ML estimates for real and hypothetical materials (not calculations).

Q: What does ML-r2SCAN give for Mo4Cr3 (space group I4/mmm)?
A: The predicted bandgap energy is 0.00 eV.

Q: What does ML-r2SCAN+U give for CuBi2O4 (space group C2/m)?
A: The predicted bandgap energy is 1.65 eV.

Task: estimate the ML-r2SCAN+rVV10 result for K<sub>3</sub>Na<sub>2</sub>AlGe<sub>2</sub>S<sub>8</sub> (space group C2, no. 5).
Answer: predicted bandgap energy 3.08 eV

Task: estimate the ML-r2SCAN+U result for TeMnO4 (space group Pmc21).
Answer: predicted bandgap energy 0.59 eV

Task: estimate the ML-r2SCAN result for ZnGa<sub>2</sub>ZrN<sub>4</sub> (space group I-42m, no. 121).
Answer: predicted bandgap energy 2.50 eV

Q: What does ML-r2SCAN give for Hf<sub>2</sub>BiP (space group R3m, no. 160)?
A: The predicted bandgap energy is 0.00 eV.

Q: What does ML-r2SCAN+rVV10 give for RaCe2S3 (space group P-3m1)?
A: The predicted bandgap energy is 0.00 eV.

Task: estimate the ML-r2SCAN+D4 result for Ca<sub>2</sub>InGaS<sub>5</sub> (space group Cmc2<sub>1</sub>, no. 36).
Answer: predicted bandgap energy 2.38 eV

Task: estimate the ML-r2SCAN+rVV10 result for N12H20OCr4 (space group P-1).
Answer: predicted bandgap energy 1.52 eV

Q: What does ML-r2SCAN give for La12Cu6Ag (space group Im-3)?
A: The predicted bandgap energy is 0.00 eV.

Q: What does ML-r2SCAN give for Pt3AlSi5 (space group Cmce)?
A: The predicted bandgap energy is 0.00 eV.

Task: estimate the ML-r2SCAN+rVV10 result for Fr2YNaCl6 (space group Fm-3m).
Answer: predicted bandgap energy 5.68 eV

Q: What does ML-r2SCAN give for Pr<sub>3</sub>Y<sub>2</sub>Sc<sub>3</sub>Se<sub>12</sub> (space group Ia-3d, no. 230) (remark: 4f levels left out)?
A: The predicted bandgap energy is 1.75 eV.

Task: estimate the ML-r2SCAN result for BiIn<sub>2</sub>WO<sub>8</sub> (space group Cmmm, no. 65).
Answer: predicted bandgap energy 0.00 eV

Task: estimate the ML-r2SCAN result for Hf<sub>2</sub>Ti<sub>15</sub>Al<sub>7</sub>ReMo<sub>6</sub> (space group R-3, no. 148).
Answer: predicted bandgap energy 0.00 eV

Task: estimate the ML-r2SCAN result for Y<sub>2</sub>CoP (space group Cm, no. 8).
Answer: predicted bandgap energy 0.00 eV

Task: estimate the ML-r2SCAN+rVV10 result for Rb<sub>15</sub>Ga(BF<sub>4</sub>)Br<sub>12</sub>Cl<sub>3</sub> (space group R3m, no. 160).
Answer: predicted bandgap energy 4.34 eV

Task: estimate the ML-r2SCAN+rVV10 result for Cu8GeS6 (space group P-1).
Answer: predicted bandgap energy 0.75 eV

Q: What does ML-r2SCAN+rVV10 give for CdAlP<sub>4</sub> (space group C222<sub>1</sub>, no. 20)?
A: The predicted bandgap energy is 1.07 eV.

Task: estimate the ML-r2SCAN+rVV10 result for Sc<sub>3</sub>ZnIn<sub>3</sub>Sb (space group C2, no. 5).
Answer: predicted bandgap energy 0.00 eV

Q: What does ML-r2SCAN give for Ba<sub>2</sub>GeSiP<sub>4</sub> (space group Cmc2<sub>1</sub>, no. 36)?
A: The predicted bandgap energy is 0.43 eV.

Q: What does ML-r2SCAN give for ThV<sub>2</sub>O<sub>7</sub>·2H<sub>2</sub>O (space group P-1, no. 2)?
A: The predicted bandgap energy is 3.49 eV.

Task: estimate the ML-r2SCAN result for PbMg7Zn4O12 (space group Pbcm).
Answer: predicted bandgap energy 2.05 eV

Q: What does ML-r2SCAN+rVV10 give for VNi<sub>6</sub>In<sub>2</sub>Ga<sub>4</sub> (space group P6/mmm, no. 191)?
A: The predicted bandgap energy is 0.00 eV.